Calculated results with some random noise added

Calculations on the Be-Sc pair (Be_Ga–Sc_Ga) in GaN with approximate HSE06 yield an E(0/-1) - E_VBM of 0.55 eV.
With approximate HSE06, we obtain for the B-Ga pair (B_Al–Ga_Al) in AlN an E_bind (isolated defects minus complex) for (B_Al–Ga_Al)⁺¹ from B_Al⁺¹ + Ga_Al⁰ of 0.05 eV.